monoclinic Rb2Cu2CeTe4 (rubidium copper cerium telluride) (space group C2/m, monoclinic) / ML-r2SCAN+rVV10 / mean electron effective mass 19.2 m_e
La0.67Si0.33O1.665 glass / an ML model of a learned potential / density 5.23 g/cm³